Machine-learning estimates, not calculations

hcp Lu(101̄0) with a trigonal HfTe₂(0001) overlayer / surrogate r2SCAN+rVV10 / ideal work of separation: 1.71 J/m2
tetragonal CuBSe₂(101) with a hexagonal Ti₂GaC(0001) overlayer / surrogate r2SCAN+rVV10 (remark: this method failed a lab check: work of separation) / ideal work of separation: 2.98 J/m2
Pm-3m TmTl(110) on I4/mmm MoSi2(001) / surrogate r2SCAN+rVV10 / ideal work of separation: 2.6 J/m2
Pnma GdAlO3(100) on Fd-3m MgSc2S4(110) / surrogate r2SCAN+rVV10 / ideal work of separation: 1.21 J/m2
monoclinic Cu₂SnS₃(010) with a L21 Co₂FeAl(110) overlayer / surrogate r2SCAN+rVV10 (remark: this method failed a lab check: work of separation) / ideal work of separation: 2.14 J/m2
α-Ti₃AlC₂(0001) with an orthorhombic PtSi(100) overlayer / surrogate r2SCAN+rVV10 / ideal work of separation: 4.4 J/m2
rhombohedral Zr₃O(0001) with a cubic NiAl(110) overlayer / surrogate r2SCAN+rVV10 / ideal work of separation: 3.81 J/m2
TiSi₂(001) (Fddd) with a cubic Fe(110) overlayer / surrogate r2SCAN+rVV10 / ideal work of separation: 4.91 J/m2